Neural-network predictions:

Calculations on an antifluorite Be2C(100) slab (from the bulk band edges) with ML-hybrid DFT (HSE06) yield an IP of 3.80 eV.